Estimates, from a fitted model

# ML-estimated bulk modulus [GPa]; ML-estimated volume per atom V₀ [Å³]; ML-estimated energy of formation [eV/atom]; ML-estimated Young's modulus [GPa]
Ba1 F16 Sr1 Te2 Zr1 29 15.73 -3.13 39.4
Zr0.65W12.35N2 330 14.43 -0.11 345
Ba2 Ni1 O2 Se2 Zn2 63 19.36 -1.73 90
Cr2 Ir1 260 12.83 -0.10 305
K2IrO3 58 16.15 -1.37 65
N1 Pd2 W3 350 13.29 -0.17 336
PbTi0.45Hf0.55O3 100 13.51 -2.63 121
Cu1 Ge1 Rh2 200 13.14 -0.42 191
Bi2 Zr1 80 26.2 -0.46 98
NP 59 13.00 -0.02 138
Pt3 Si1 Y1 170 16.97 -1.07 187
Al1 Ge3 N1 90 16.85 -0.28 127
Se12 Zr1 18 27.3 -0.32 26.3
O8 S3 Sn1 16 15.06 -1.33 27.5
Fe1 Pd4 180 14.31 -0.12 170
Co2CS 170 10.73 -0.12 190
Ba0.94Mn0.87O6Te1.13 90 14.51 -1.97 109
Cr2 Dy2 H2 O6 Sr1 110 11.72 -2.60 158
O12 S1 Y6 150 13.36 -3.55 167
Al1 H8 K1 N4 25 10.06 -0.50 38.7
Co3 Hf1 180 12.90 -0.31 166
SbBr5 7.8 36.6 -0.47 11.8
N1 Ni2 O4 110 10.00 -0.93 131
Tc0.96Re0.04 300 14.33 -0.05 341